Machine-learning estimates, not calculations

* alpha-Al2O3, Si-Nb pair (Si_{Al}–Nb_{Al}): surrogate HSE pairing energy (energy released on pairing) for E_F at the VBM -0.72 eV